Rough figures, taken from calculations and perturbed at random.

The approximate r²SCAN result for the binding energy (positive if bound) for Mg_Si^0 + Sc_Si^-1 ⇌ (Mg_Si–Sc_Si)^-1 of Si-site Sc next to Si-site Mg in 4H-carborundum is about 0.08 eV.
We consider O-site N next to Zr-site La in ordered Hf0.5Zr0.5O2 (Pc, ordered mixed crystal), for which the approximate HSE binding energy (positive if bound) for La_Zr^-1 + N_O^+1 ⇌ (La_Zr–N_O)^0 is about -0.2 eV.
If you need the binding energy (positive if bound) for n-type limit, EF = Ec for B-site C next to B-site Be in c-boron nitride, approximate HSE gives about -0.35 eV.
For B-site Si next to B-site Be in h-boron nitride (P6_3/mmc) (remark: Be_B–Si_B(-2) may not be converged), the binding energy (positive if bound) for Be_B^-1 + Si_B^-1 ⇌ (Be_B–Si_B)^-2 expected from approximate PBE0 is 0.24 eV.
For the binding energy (positive if bound) for F_O^+1 + V_O^+2 ⇌ (F_O–V_O)^+3 of an O monovacancy next to O-site F in sinoite (disilicon dinitride oxide), approximate HSE yields about -1.01 eV.
For the binding energy (positive if bound) for Ca_Zr^0 + N_O^+5 ⇌ (Ca_Zr–N_O)^+5 of O-site N next to Zr-site Ca in monoclinic zirconium(IV) oxide (remark: Ca_Zr–N_O(+5) may not be converged; the host may rearrange around Ca_Zr(0)), approximate r²SCAN yields about 1.0 eV.
The binding energy (positive if bound) for S_P^+1 + V_In^-3 ⇌ (S_P–V_In)^-2 that approximate r²SCAN assigns to an In monovacancy next to P-site S in ZB indium monophosphide (remark: S_P–v_In can rearrange into a lower defect; v_In can rearrange into a lower defect) is 1.4 eV.
Evaluating the binding energy (positive if bound) for V_Hf^-4 + Li_i^+1 ⇌ (V_Hf–Li_i)^-3 for Li in an interstitial position next to a Hf monovacancy in monoclinic hafnium(IV) oxide (P2_1/c) (remark: the atom fills the vacancy; v_Hf(-4) may not be converged) with approximate HSE gives 4.1 eV.
The binding energy (positive if bound) for Ca_Al^-1 + Ge_Al^-1 ⇌ (Ca_Al–Ge_Al)^-2 obtained with approximate HSE for Ca on Al's site next to Ge on Al's site in wurtzite AlN (P63mc) is about 0.08 eV.
Property: binding energy (positive if bound) for N_O^+5 + Y_Hf^-1 ⇌ (N_O–Y_Hf)^+4; system: Hf-site Y next to O-site N in monoclinic hafnium(IV) oxide (P2_1/c) (remark: N_O(+5) may not be converged); approximate HSE value: 1.7 eV.
The binding energy (positive if bound) for EF = Ev + Eg/2 for Ge-site Hf next to Ge-site Hf in hexagonal germanium(IV) oxide, according to approximate HSE, is about -0.45 eV.
For the binding energy (positive if bound) for Hf_Zr^0 + Ti_Zr^-2 ⇌ (Hf_Zr–Ti_Zr)^-2 for Zr-site Ti next to Zr-site Hf in m-zirconium(IV) oxide, the approximate r²SCAN value is -0.06 eV.
For reference, the approximate PBE0 binding energy (positive if bound) for B_Si^0 + Si_N^+1 ⇌ (B_Si–Si_N)^+1 for a Si antisite on the N site next to Si-site B in β-trisilicon tetranitride (remark: B_Si–Si_N can rearrange into a lower defect) is about 2.4 eV.
At the approximate r²SCAN level, the binding energy (positive if bound) for C_As^-1 + V_Ga^-2 ⇌ (C_As–V_Ga)^-3 for a Ga monovacancy next to As-site C in zinc-blende gallium monoarsenide (remark: C_As–v_Ga can rearrange into a lower defect; v_Ga can rearrange into a lower defect) is -0.26 eV.
